Machine-learning estimates for materials that may not exist (not first-principles results).

Sr6Ti12Sn8Ge3Sb23 (space group Cmmm) was studied in ML-r²SCAN, where its cell volume per atom equals 25.5 Å³ per atom.